Q: What does ML-r2SCAN meta-GGA give for rubidium lithium tungsten oxide (RbLiWO4) (P21/c, #14)?
A: The estimated minimum direct band gap is 5.64 eV.

Task: estimate the ML-GW (G0W0 from r²SCAN) result for sodium gallium rhodium oxide (NaGaRh4O8) (F-43m, #216).
Answer: estimated minimum direct band gap 2.20 eV